Formula & Space group & Case & Theory & Remark & Result \\
\hline
Rb₂MgSe₂ & Pbam & - & ML-r²SCAN+rVV10 & - & shear modulus 10 GPa \\
amorphous Ge27Ga10S63 & - & - & ML-r²SCAN+D3 & a learned potential made the glass & formation energy -0.4 eV/atom \\
a-Ta–Hf–Ti–O (18.5 at.% Ta, 6.4 at.% Hf, 5.4 at.% Ti and 69.7 at.% O) & - & - & ML-r²SCAN+rVV10 & a learned potential made the glass & density 7.4 g/cm³ \\
gold diantimonide contact to gallium nitride (0001̄) & - & - & ML-r²SCAN with HSE06 band edges & this method failed a lab check & electron barrier 1.5 eV \\
Zr₅Si₃(0001)/strontium titanate (100) Schottky contact & - & - & ML-r²SCAN+rVV10 with HSE06 band edges & this method failed a lab check & electron barrier 0.2 eV \\
a-AgTaN (atomic ratio Ag:Ta:N = 43:28:29, mass density 2.064 g cm⁻³) & - & - & ML-r²SCAN+rVV10 & a learned potential made the glass & formation energy -0.3 eV/atom \\
La₂NiRuB₂N₂ & R3̄m & - & ML-r2SCAN meta-GGA & - & formation energy -1.0 eV/atom \\
Nb₃In contact to gallium nitride (101̄0) & - & - & ML-r2SCAN meta-GGA & - & interface energy 1.0 J/m² \\
Sr2PN3 & C2/c & (001) surface, from the bulk band edges & ML-r2SCAN meta-GGA & - & ionization energy 3.7 eV \\
Ta & Im-3m & dilute W solute & ML-r2SCAN meta-GGA & - & heat of solution from its element -0.2 eV \\
Sc₃HfZr₄ & Pmn2₁ & - & ML-r2SCAN meta-GGA & - & plasma frequency 2.5 eV \\
a-Sn–Si–O (19 at.% Sn, 14.3 at.% Si and 66.7 at.% O) & - & - & ML-r²SCAN+rVV10 & a learned potential made the glass & density 4.6 g/cm³ \\
ZrCr₂Be₂ & C2/m & - & ML-r2SCAN meta-GGA & - & bulk modulus 102 GPa \\
AlLaO₄ & P4̄2₁m & - & ML-r2SCAN meta-GGA & - & electronic permittivity by r2SCAN 3.8 \\
CoPt₂Cu & P6̄m2 & - & ML-r2SCAN meta-GGA & - & plasma frequency 6.6 eV \\
silver(100)–WSSe monolayer (S side down) interface & - & - & ML-r²SCAN+rVV10 with HSE06 band edges & this method failed a lab check & electron barrier 0.4 eV \\
Ta₅Mo (112) & P4/mmm & - & ML-r2SCAN meta-GGA & - & surface energy 2.9 J/m2 \\
La₂Ru₂Si₂O (101) & P4̄m2 & - & ML-r2SCAN meta-GGA & - & work function 3.6 eV \\
CdAg4HgP4S12 & P-1 & - & ML-r²SCAN+rVV10 & - & bulk modulus 34 GPa \\
nickel monoaluminide (110) in contact with potassium chloride (110) (rock salt structure) & - & - & ML-r²SCAN+rVV10 with HSE06 band edges & - & electron barrier 3.1 eV \\
amorphous Si47Mg35P18 oxide & - & - & ML-r²SCAN+rVV10 & a learned potential made the glass & density 2.6 g/cm³ \\
a-Hf–Zr–Al–O (23.1 at.% Hf, 6.8 at.% Zr, 4.1 at.% Al and 66 at.% O) & - & - & ML-r²SCAN+rVV10 & a learned potential made the glass & Young's modulus 150 GPa \\
crystalline Mo₃Zn/a-ZrO₂ gate stack & - & - & ML-r2SCAN meta-GGA & a learned potential made the glass & unrelaxed work of separation 2.4 J/m² \\
Na₂LaBiTe₄ & P2/m & - & ML-r2SCAN meta-GGA & - & hole mass 0.8 m_e \\